{"formula": "Sn(110) contact on AlInP₂(100) [zincblende (110)]", "xc": "ML-r²SCAN+rVV10 with HSE06 band edges", "remark": "this method failed a lab check", "electron barrier [eV]": 1.12}
{"formula": "1L WSe₂ contacted by VS₂", "xc": "ML-r²SCAN+rVV10", "unrelaxed work of separation [J/m²]": 0.35}
{"formula": "AlHf₇O₄₈Ta₁₆", "sg": "#12", "xc": "ML-r²SCAN+U", "energy of formation [eV/atom]": -3.21}
{"formula": "Ga4GeS4", "sg": "Pa-3", "xc": "ML-r2SCAN meta-GGA", "electronic permittivity": 7.21}
{"formula": "B₄BiSc₄Zn(100)", "sg": "#111", "xc": "ML-r2SCAN meta-GGA", "surface energy [J/m2]": 1.43}
{"formula": "S₄SeZn₅", "sg": "#119", "case": "I incorporated on the Se sublattice, growth conditions most conducive to defect formation", "xc": "ML-r²SCAN with HSE06 band edges", "remark": "further charges may be stable", "formation energy with Fermi level in mid gap [eV]": 0.81}
{"formula": "HgMgS (Hg content 18.75%)/ZnSTe (Te content 50%) heterojunction (substrate: GaSb(001))", "xc": "ML-HSE06 + spin-orbit coupling", "remark": "this method failed a lab check", "electron barrier from the first layer into the second [eV]": 0.36}
{"formula": "AgCd11Zn4S15F", "sg": "Cm", "case": "(11-1) surface", "xc": "ML-r2SCAN meta-GGA", "surface energy [J/m2]": 0.43}
{"formula": "YB12 on 6H-SiC(000-1)", "xc": "ML-r²SCAN with HSE06 band edges", "remark": "this method failed a lab check", "electron barrier [eV]": 1.77}
{"formula": "germanium monotelluride (GeTe)", "sg": "#62", "case": "Ge vacancy diffusion, ion charge: 2, path: the easiest", "xc": "ML-HSE06 on a learned potential's paths", "migration barrier [eV]": 0.91}
{"formula": "CaLu2Ti4HgO13", "sg": "C2", "xc": "ML-r2SCAN meta-GGA", "bulk modulus [GPa]": 163}
{"formula": "As₈₀Sb₁₃Si₇ glass", "xc": "ML-HSE06 hybrid DFT", "remark": "a learned potential made the glass", "predicted gap without tail states [eV]": 1.60}
{"formula": "amorphous N0.7Mg0.3O2.05 on monolayer WSe2", "xc": "ML-r²SCAN with hybrid band edges", "remark": "a learned potential made the glass; this method failed a lab check", "electron barrier [eV]": 1.08}
{"formula": "β-AlGaO₃/β-Al₀.₅In₀.₂₅Ga₁.₂₅O₃ heterojunction (substrate: β-Al₀.₇₅Ga₁.₂₅O₃(010))", "xc": "an ML model of a dielectric-dependent hybrid + spin-orbit coupling", "remark": "this method failed a lab check", "hole barrier from the first layer into the second [eV]": -0.14}
{"formula": "SrCO₃(001)/Ag₂SiS₃(101̄)", "xc": "ML-r²SCAN+rVV10 with HSE06 band edges", "valence offset (film less substrate) [eV]": -1.09}
{"formula": "film of V(110) on Na₂O(111) (antifluorite type)", "xc": "ML-r²SCAN+rVV10 with HSE06 band edges", "electron barrier [eV]": 2.32}
{"formula": "Ba₃N₄Y₂", "sg": "#19", "case": "neutral N vacancy, μ_N at the N-rich limit", "xc": "ML-r2SCAN meta-GGA", "defect formation energy [eV]": 2.64}
{"formula": "AlN₂Th₄(023)", "sg": "#63", "xc": "ML-r2SCAN meta-GGA", "work function [eV]": 2.96}
{"formula": "In₀.₂₅Ga₀.₇₅As₀.₀₆₂₅Sb₀.₉₃₇₅/In₀.₅Al₀.₄₃₇₅Ga₀.₀₆₂₅As₀.₄₃₇₅Sb₀.₅₆₂₅ heterojunction (substrate: GaSb(001))", "xc": "ML-HSE06 + spin-orbit coupling", "remark": "this method failed a lab check", "hole barrier from the first layer into the second [eV]": 0.45}
{"formula": "FeCoNi", "sg": "Ama2", "case": "(100) surface", "xc": "ML-RPBE", "adsorption energy of HCOO by RPBE [eV]": -1.18}
{"formula": "S₃SeZn₄", "sg": "#31", "xc": "ML-r²SCAN+rVV10", "mean electron mass [m_e]": 0.185}
{"formula": "C₄₄Sb₁₆Se₂₂Te₁₈ glass", "xc": "ML-r²SCAN+rVV10", "remark": "a learned potential made the glass", "density [g/cm³]": 4.91}
{"formula": "CaSi₂Th", "sg": "#15", "case": "neutral Th vacancy, μ_Th at the Th-rich limit", "xc": "ML-r2SCAN meta-GGA", "defect formation energy [eV]": 3.43}
{"formula": "BLa₃MoO₉", "sg": "#173", "xc": "ML-r2SCAN meta-GGA", "static permittivity": 17.0}